Machine-learning estimates, not calculations

Within ML-HSE06, Te at a site normally held by O with Sn on the Si sublattice as its nearest neighbour in α-quartz SiO2 is found to have a binding energy of the -2 complex of 0.96 eV.

Within ML-HSE06, C in interstitial configuration with charge +4 in GeO2 (rutile) is found to have a migration barrier of 1.19 eV.

The Sb_Si substitutional defect immediately neighbouring one Mn atom in an interstitial position in silicon was studied in ML-estimated HSE06, where its pair binding energy at total charge +2 equals -0.22 eV.

Within surrogate HSE06, the Mg_B-V_B pair in c-BAs is found to have a pair binding energy for a Fermi level at mid-gap of 0.65 eV.

Pt migration by the interstitial mechanism in Al2O3 [R-3c] (corundum, charge +1) was studied in estimated HSE06, where its migration barrier equals 1.86 eV.

Within ML-predicted HSE06, the Cu_Y substitutional defect in the first coordination shell of Na at a site normally held by Y in cubic Y2O3 [Ia-3] (remark: shallow levels aren't counted) is found to have a (-1/-2) level measured from the valence band maximum of 1.51 eV.

A nearest-neighbor pair of interstitial Cr and a Cd atom occupying a Ga site in wurtzite GaN was studied in ML-predicted HSE06 (remark: shallow levels aren't counted), where its (+1/0) level measured from the valence band maximum equals 2.23 eV.

Within ML-estimated HSE06, an extra, interstitial H atom beside Sc in place of one Ga atom in In0.5Ga0.5As, with In and Ga in alternate (001) planes (the real alloy is mostly random) is found to have a neutral binding energy of 0.2 eV.

Within ML-estimated HSE06, the In-on-Zr substitution paired with substitutional W on the Zr site at nearest-neighbour distance in monoclinic ZrO2 [P21/c] (remark: shallow levels aren't counted) is found to have a ε(-1/-2) referenced to the valence band edge of 5 eV.

Interstitial vanadium complexed with a C substitutional on Ga in ZB GaAs was studied in estimated HSE06 (remark: shallow levels aren't counted), where its E$_{c}$ − ε(+3/+2) equals 1.29 eV.

Within surrogate HSE06, one Mg atom in place of a host Hf atom immediately neighbouring Ag occupying one Hf site in monoclinic HfO2 is found to have a binding energy of the complex formed via Ag_Hf(0) + Mg_Hf(+1) → Ag_Hf–Mg_Hf(+1) of 0.86 eV.

As on O's site next to a vacancy of O in ceria (CeO2) was studied in ML-HSE06, where its Fermi-level-dependent binding energy at mid-gap equals 0.75 eV.

The Hf_Zn-S_O pair in crystalline InGaZnO4, with Ga and Zn ordered in rows was studied in surrogate HSE06, where its neutral-state association energy equals -0.18 eV.

Within ML-predicted HSE06, C substituting for Al as a nearest neighbour of C on the N sublattice in w-AlN (remark: shallow levels aren't counted) is found to have a (0/-2) level measured from the valence band maximum of 4.6 eV.

Within ML-r2SCAN, Se in interstitial configuration, q = -2 in orthorhombic YF3 is found to have a kinetic barrier to long-range diffusion of 1.12 eV.

Interstitial Cr diffusion in SiC [P63mc] (4H, charge +3) was studied in ML-estimated r2SCAN, where its migration barrier equals 3.12 eV.

The Ti_Hf-Na_i complex in HfZrO4 [Pc] (an ordered alloy) was studied in ML-estimated HSE06 (remark: shallow levels aren't counted), where its +1/0 level relative to the VBM equals 3.42 eV.

Within ML-predicted HSE06, the Zr_Si-H_i complex in beta-Si3N4 [P63/m] (remark: shallow levels aren't counted) is found to have a ε(+1/-1) − E_V of 3.01 eV.

Within ML-predicted r2SCAN, interstitial Hf diffusion in TiO2 [P42/mnm] (rutile, charge +2) is found to have a migration energy of 1.82 eV.

S replacing an O atom next to Y on the Cu site in cuprite Cu2O was studied in ML-predicted HSE06 (remark: shallow levels aren't counted), where its position of the +2/0 level above the VBM equals 1.36 eV.

A single N atom replacing Ge as a nearest neighbour of Fe substituting for Ge in germanium was studied in ML-predicted HSE06, where its binding energy (positive if they attract) (Fe_Ge(0) + N_Ge(-1) → Fe_Ge–N_Ge(-1)) equals 0.86 eV.

O on Se's site next to interstitial H in zinc-blende ZnSe was studied in estimated HSE06, where its binding energy evaluated at the valence band's top equals 0.92 eV.

The nearest-neighbour configuration of Ca occupying one Sn site and interstitial Cl in rutile SnO2 [P42/mnm] was studied in ML-predicted HSE06 (remark: shallow levels aren't counted), where its transition level above valence band (+2/+1) equals 0.29 eV.

Within ML-estimated HSE06, a nearest-neighbor pair of an extra, interstitial Cr atom and Cu at a Zn site in wurtzite ZnO [P63mc] (remark: shallow levels aren't counted) is found to have a location of ε(+3/+2) above the valence band edge of 0.54 eV.

Bromine on the sulfur site paired with substitutional lanthanum on the zinc sublattice in zinc-blende ZnS was studied in surrogate HSE06 (remark: shallow levels aren't counted), where its +2/0 thermodynamic level (from VBM) equals 2.53 eV.

Within estimated HSE06, one Ga atom in place of a host O atom in the first coordination shell of substitutional Ba on the Mg site in rock-salt MgO is found to have a binding energy of the -1 complex of 0.5 eV.

Within ML-estimated HSE06, a single C vacancy with Se on the C sublattice as its nearest neighbour in cubic diamond (C) (remark: shallow levels aren't counted) is found to have a -1/-2 level below the conduction band minimum of 0.59 eV.

Within ML-predicted HSE06, a nearest-neighbor pair of a Ti atom occupying a Hf site and Nb at a Hf site in HfSiO4 [I41/amd] is found to have a binding energy at E_F = mid-gap of 0.17 eV.

The first-neighbour pair formed by one Li atom in an interstitial position and the N-on-O substitution in antiferrodistortive SrTiO3 was studied in ML-HSE06, where its fixed-charge binding energy for N_O(+2) + Li_i(+1) → N_O–Li_i(+3) equals -0.07 eV.

Within ML-estimated HSE06, one Cu atom in an interstitial position adjacent to the Sn-on-In substitution in bixbyite In2O3 is found to have a binding energy for Sn_In(+1) + Cu_i(+2) → Sn_In–Cu_i(+3) of -0.75 eV.

The F_i defect and a single Cl atom replacing As on neighbouring sites in zinc-blende AlAs was studied in surrogate HSE06 (remark: shallow levels aren't counted), where its location of ε(+1/-1) above the valence band edge equals 1.81 eV.

Within ML-HSE06, niobium replacing a silicon atom next to an oxygen interstitial in sinoite (Si2N2O) is found to have a binding energy with pair and constituents neutral of 2.1 eV.